At the ML-r2SCAN+rVV10 with HSE06 band edges level, the zirconium monotelluride (10-11)/lanthanum copper oxyselenide (100) interface (remark: this method failed a lab check) shows an electron barrier of 0.91 eV.
At the ML-r2SCAN+rVV10 with HSE06 band edges level, C2/m CuAl(001) on P-3m1 BaMg2P2(10-11) (remark: this method failed a lab check) shows an electron barrier of 0.40 eV.
At the ML-r2SCAN+rVV10 with HSE06 band edges level, I4/m Nb5Se4(100) on F-43m SiGe(110) (remark: this method failed a lab check) shows an electron barrier of 0.82 eV.
According to ML-r2SCAN+rVV10 with HSE06 band edges, the nickel subsulfide (01-12)/orthorhombic barium titanate (010) interface (remark: this method failed a lab check) has an electron barrier of 0.33 eV.
At the ML-r2SCAN+rVV10 with HSE06 band edges level, the Gd<sub>2</sub>BiO<sub>2</sub>(001)/tin diselenide (0001) interface (remark: this method failed a lab check; 4f levels left out) shows an electron barrier of 0.11 eV.
At the ML-r2SCAN+rVV10 with HSE06 band edges level, the CoGa(110)/aluminum niobate (001) interface (remark: this method failed a lab check) shows an electron barrier of 0.94 eV.
At the ML-r2SCAN+rVV10 with HSE06 band edges level, the scandium digermanide (010)/indium phosphide (100) interface (remark: this method failed a lab check) shows an electron barrier of 0.42 eV.
According to ML-r2SCAN+rVV10 with HSE06 band edges, the LaGa<sub>2</sub>(0001)/calcium tungstate (001) interface (remark: this method failed a lab check) has an electron barrier of 0.53 eV.